# Surrogate-model predictions for possibly hypothetical materials (not simulated directly)

formula	space group	functional	reflectivity at the dip wavelength [%]
Sc6Eu2O	Fm-3m	ML-r²SCAN	43.2
YNiSi10	Pmmm	ML-r²SCAN	51.7